Neural-network predictions for real and hypothetical materials:

Compound; Symmetry; Method; Shear modulus [GPa]
orthorhombic ZnCa₂Se₃; Pnma, #62; ML-r²SCAN; 25.4
orthorhombic BeCd₃S₄; Pmn2₁, #31; ML-r²SCAN+rVV10; 23.4
monoclinic NbYCu₂O₆; C2/m, #12; ML-r²SCAN; 61
hexagonal Ru₃Ir₂Ga₃Ba₇; P6̄m2, #187; ML-r²SCAN+rVV10; 10.0
orthorhombic AlPoI; Pmn2₁, #31; ML-r²SCAN+rVV10; 9.7
orthorhombic thallium(I) orthovanadate (Tl₃VO₄); Imm2, #44; ML-r²SCAN; 10.9
cubic Ni₃La₄; I4̄3d, #220; ML-GGA-PBEsol; 12.1
hexagonal RuLa₃Ca; P6₃/mmc, #194; ML-r²SCAN; 13.2